Machine-learning estimates, not calculations

{"compound": "HfO₂", "space_group": "Pca2₁", "system": "phosphorus–vacancy pair moving on the hafnium sublattice, polar orthorhombic, -3 charge state", "method": "surrogate r²SCAN", "migration barrier [eV]": 3.63}